Estimates from a network trained on simulations (not simulated directly)

Within ML-r²SCAN, the neutral point defect V_{Se} in B4CaSe7 [Pmn21] (Se-rich) is found to have an energy of formation of 2.62 eV.
Within ML-HSE, a neutral O vacancy in HgZnO2 [R-3m] (O-rich) is found to have an energy of formation of 1.74 eV.
Within ML-r²SCAN+U, the neutral point defect V_{Mo} in MoNb2O7 [C2] (Mo-rich) is found to have an energy of formation of 4.97 eV.
The neutral point defect V_{O} in O4Rh2Zn spinel (O-rich) was studied in ML-r²SCAN+rVV10, where its energy of formation equals 3.44 eV.
Within ML-DFT-LDA, the neutral point defect V_{Ni} in Ni2Ta [Immm] (Ni-rich) is found to have an energy of formation of 2.12 eV.
Within ML-r²SCAN, a neutral Sn vacancy in Ir8GeSn7 [P-1] (Sn-rich) is found to have an energy of formation of 2.62 eV.
Within ML-r²SCAN, the neutral point defect V_{Se} in AlGeSe3 [P-31m] (Se-rich) is found to have an energy of formation of 1.62 eV.
The neutral point defect V_{In} in B2In9N4Sr6 [Fmmm] (In-rich) was studied in ML-r²SCAN, where its energy of formation equals 0.70 eV.
Within ML-r²SCAN, the neutral point defect V_{Mg} in MgPt2Sr2 [C2/c] (Mg-rich) is found to have an energy of formation of 1.84 eV.
Within ML-r²SCAN, the neutral point defect V_{O} in Ca7O32RaW8 [P1] (O-rich) is found to have an energy of formation of 4.96 eV.
The neutral point defect V_{Sc} in B4CoSc [Pbam] (Sc-rich) was studied in ML-r²SCAN, where its energy of formation equals 4.64 eV.
The neutral point defect V_{F} in Ca3F3S [R-3] (F-rich) was studied in ML-r²SCAN+U, where its energy of formation equals 6.70 eV.
A neutral S vacancy in Ag2TeS3 [Pnma] (S-rich) was studied in ML-r²SCAN, where its energy of formation equals 0.86 eV.
Within ML-r²SCAN, the neutral point defect V_{O} in Al2Br2O4Si [Pnma] (O-rich) is found to have an energy of formation of 6.13 eV.
Within ML-r²SCAN, the neutral point defect V_{In} in AgInSc2 [Fm-3m] (In-rich) is found to have an energy of formation of 2.57 eV.
The neutral point defect V_{C} in C6YZr5 [C2/m] (C-rich) was studied in ML-r²SCAN, where its energy of formation equals 0.10 eV.
Within ML-r²SCAN, the neutral point defect V_{S} in GeRb3S3 [C2/m] (S-rich) is found to have an energy of formation of 2.39 eV.
Within ML-r²SCAN, the neutral point defect V_{In} in Ca5Hg2In [I4/mmm] (In-rich) is found to have an energy of formation of 1.83 eV.
The neutral point defect V_{Ca} in CaO3Ti [I4/mcm] (Ca-rich) was studied in ML-r²SCAN, where its energy of formation equals 9.47 eV.
A neutral Pd vacancy in Pd4NiSi2S7 [P1] (Pd-rich) was studied in ML-r²SCAN, where its energy of formation equals 1.13 eV.
Within ML-r²SCAN, a neutral Ti vacancy in Ti5Se4 [I4/m] (Ti-rich) is found to have an energy of formation of 0.91 eV.
The neutral point defect V_{Te} in P8Te9 [R-3m] (Te-rich) was studied in ML-r²SCAN+rVV10, where its energy of formation equals 0.56 eV.
The neutral point defect V_{Sr} in MgO10Si3Sr2 [P21] (Sr-rich) was studied in ML-r²SCAN, where its energy of formation equals 10.94 eV.
The neutral point defect V_{C} in CRhTi3 [P4222] (C-rich) was studied in ML-r²SCAN, where its energy of formation equals 2.23 eV.